compound & method & remark & mass density [g/cc] \\
\hline
Ni$_{0.62}$W$_{0.28}$Ir$_{0.1}$ amorphous alloy & ML-DFT (r2SCAN) & a learned potential made the glass & 14.31 \\
a-Si$_{0.75}$P$_{0.16}$Na$_{0.05}$Ba$_{0.04}$O$_{1.96}$ & ML-r2SCAN+rVV10 & a learned potential made the glass & 2.42 \\
a-As$_{0.55}$S$_{0.32}$Sb$_{0.1}$Ga$_{0.03}$ & ML-r2SCAN+rVV10 & a learned potential made the glass & 4.17 \\
amorphous Zr29Y32Cu39 & ML-DFT (r2SCAN) & a learned potential made the glass & 6.16 \\
amorphous Sn57Pb29Si14 oxide & ML-r2SCAN+rVV10 & a learned potential made the glass & 6.46 \\
Fe$_{0.79}$Si$_{0.11}$Nb$_{0.1}$ amorphous alloy & ML-DFT (r2SCAN) & a learned potential made the glass & 7.47 \\
Ni$_{0.84}$P$_{0.11}$Co$_{0.05}$ amorphous alloy & ML-DFT (r2SCAN) & a learned potential made the glass & 8.58 \\
a-Bi$_{0.84}$Nb$_{0.16}$O$_{1.66}$ & ML-r2SCAN+rVV10 & a learned potential made the glass & 7.88 \\